# Neural-network predictions for real and hypothetical materials (not calculations)

[ML-DD-RSH-CAM] Ag2W2O7 (silver pyrotungstate) [P-1], rhenium-for-tungsten substitution (Re_W) (remark: further charges may be stable): charge-state transition level (+/0) referenced to the VBM = 1.75 eV